Estimated by a model fitted to DFT

| crystal | space group | system | theory | migration barrier [eV] |
|---|---|---|---|---|
| hafnium(IV) oxide | P21/c, #14 | interstitial Ru diffusion, monoclinic, +2 charge state | surrogate r²SCAN | 3.62 |